Machine-learning estimates, not calculations

YPt₃(110) [Pm3̄m]/Mo₅Si₃(110) [I4/mcm] junction by estimated r2SCAN+rVV10 → W_sep 4.43 J/m^2